Surrogate-model predictions

Formula; Theory; Ideal work of separation [J/m²]
Fm3̄m Na₂O (111)/R3̄m NaHoS₂ (0001) interface; ML-predicted r2SCAN+rVV10; 0.89
P6₃/mmc Nd (0001)/Pm3̄n V₃Si (110) interface; ML-predicted r2SCAN+rVV10; 3.36